ML estimates for possibly hypothetical materials (not first-principles results)

I4/mmm Hf3Te2(001) on P63mc CdSe(10-10) | ML-r²SCAN+rVV10 with HSE06 band edges (remark: this method failed a lab check) | n-SBH -0.06 eV
C₁₅H₁₀F₃As₅O₂ in P1̄, triclinic | ML-r²SCAN+rVV10 | valence-band hole effective mass 5.3 m₀
P63/mmc Mg(0001) on P-3m1 SrMg2Sb2(0001) | ML-r²SCAN+rVV10 with HSE06 band edges (remark: this method failed a lab check) | n-SBH 0.59 eV
mercury telluride in P3₂21, trigonal, La_Hg, growth conditions giving the lowest defect formation energy | ML-r²SCAN+rVV10 with HSE06 band edges (remark: further charges may be stable) | defect formation energy with EF halfway between the VBM and CBM 1.08 eV
YZr10In3N8 in P3m1, (10-11) surface | ML-RPBE | energy of hydrogen adsorption with the revised Perdew–Burke–Ernzerhof (RPBE) functional -0.81 eV
Mo₃Ca₂O₈ in P1̄, triclinic | ML-r²SCAN+U, with HSE06's ε∞ | static relative permittivity 13.1
(100)-oriented dinickel boride surface in Pnnm, orthorhombic | ML-r2SCAN | E_vac − EF 4.98 eV
a-Sb₁₁Ge₅Se₈₄ | ML-r2SCAN (remark: a learned potential made the glass) | zero-frequency dielectric constant 11.8
ZnLi₃ in Pmmn, orthorhombic | ML-r2SCAN | elastic shear modulus 11.3 GPa
BaSiBi in C2/m, monoclinic | ML-r2SCAN | predicted band gap Eg 0.00 eV
Ca₃Si₂Cl₂O₇ in P1̄, triclinic | ML-HSE06 | predicted band gap Eg 5.41 eV
Ru3Ni7 in P4/mmm | ML-r2SCAN | elastic shear modulus 110 GPa
Nb₃In₂HS₆ in P3̄c1, trigonal | ML-r²SCAN+rVV10 | formation enthalpy -1.00 eV per atom
Rh₇Pd₄Si in P3̄m1, trigonal | ML-r2SCAN | predicted band gap Eg 0.00 eV
Au2TeI6 in C2/c | ML-r²SCAN+rVV10 | formation enthalpy -0.07 eV per atom
C₆H₁₅N₃OP₂ in P3̄, trigonal | ML-r²SCAN+rVV10 | elastic shear modulus 5.9 GPa
Ga₄Mg₂O₉ in C2/c, monoclinic | ML-HSE06 | predicted band gap Eg 4.52 eV
Mg4ZnO5 in C2/m, (101) surface, from the bulk band edges | ML-HSE06 | ionization energy 5.91 eV
Zr5Si3N in P63/mcm | ML-r2SCAN | elastic shear modulus 109 GPa
Ag(111)/SiO₂(001) (α-cristobalite structure) | ML-r²SCAN+rVV10 with HSE06 band edges | n-SBH 3.51 eV
LaPt2AlSi in P4/nmm | ML-r2SCAN | bulk modulus B 141 GPa
C₈H₁₂N₂O₃ in P1̄, triclinic | ML-r²SCAN+rVV10 | elastic shear modulus 6.5 GPa
Pt₄Ru₂NiY in R3̄m, rhombohedral | ML-r2SCAN | bulk modulus B 209 GPa
H₂₅C₂₄Br₂N₅O₁₀ in P4mm, tetragonal | ML-HSE06 | predicted band gap Eg 3.21 eV
monolayer SnSe on Au(100) | ML-r²SCAN+rVV10 | unrelaxed W_sep 1.02 J m⁻²
TcReSe₂S₂ in P1̄, triclinic | ML-r²SCAN+rVV10 | valence-band hole effective mass 1.17 m₀
Zn0.125Cd0.875Se/MgSe0.5Te0.5 on Ge(110) | ML-HSE06 + spin-orbit coupling (remark: this method failed a lab check) | CBM of MgSe₀.₅Te₀.₅ relative to Zn₀.₁₂₅Cd₀.₈₇₅Se 0.91 eV
PtO₂F in Pc, monoclinic | ML-r²SCAN+U | valence-band hole effective mass 3.3 m₀
amorphous Sb₁₄Si₁₃Ga₇₃ alloy | ML-r²SCAN+D3 (remark: a learned potential made the glass) | predicted Eg (without band tails) 1.53 eV
sodium orthoniobate in C2, monoclinic | ML-r2SCAN | mean κ_lat at 300 K with no phonon–isotope scattering (r2SCAN phonon BTE) 2.59 W m⁻¹ K⁻¹
amorphous 40.8Al₂O₃-59.2GeO₂ (mol%) | ML-r²SCAN with HSE06's shift (remark: a learned potential made the glass; this method failed a lab check) | predicted Eg (Tauc) 4.58 eV
SiGe (15.625% Ge)/Al₀.₈₇₅Ga₀.₁₂₅As₀.₈₁₂₅P₀.₁₈₇₅ heterojunction on GaAs(001) | ML-HSE06 + spin-orbit coupling (remark: this method failed a lab check) | CBM of Al₀.₈₇₅Ga₀.₁₂₅As₀.₈₁₂₅P₀.₁₈₇₅ relative to Si₀.₈₄₃₇₅Ge₀.₁₅₆₂₅ 0.49 eV